Estimates, from a fitted model

Columns: ML-estimated band gap [electron volts]; ML-estimated thermal conductivity [W/(m K)]; ML-estimated ΔH_f [eV/atom]
KS0.05Sb0.95: 0.90 0.82 -0.48
Ba2Os2O7: 0.20 2.37 -2.01
Nd4(SiSe4)3: 1.98 0.85 -1.43
Ge0.94Hg0.06S: 1.59 1.27 -0.33
LiGaBr3: 3.96 0.98 -1.34
CsRb(PTe4)2: 1.36 0.56 -0.38
Sb2Pb3S7.2O0.8: 1.49 0.64 -0.43
Sb1.94V0.06S3O12: 2.94 2.35 -1.45